Crystal	Symmetry	Theory	mh* (∥ c) [m₀]
InO6Rb4	R-3c, No. 167	ML-r2SCAN+U	9
ordered Cs0.25KNa1.75Sb0.5As0.5	P1, No. 1	ML-r2SCAN+rVV10	4
MnO4PdSr	Imma, No. 74	ML-r2SCAN+U	2.3
Ag6Bi3F20HNa4	R-3, No. 148	ML-r²SCAN	28